Estimated by a model fitted to DFT

formula  theory  remark  separation work [J/m^2]
Pnma NiGe(001) on Fm-3m PbTe(100)  estimated r2SCAN+rVV10  this method failed a lab check: work of separation  0.9
LaN(100) (Fm3̄m) deposited on BN(0001) (P6₃/mmc)  estimated r2SCAN+rVV10  -  0.4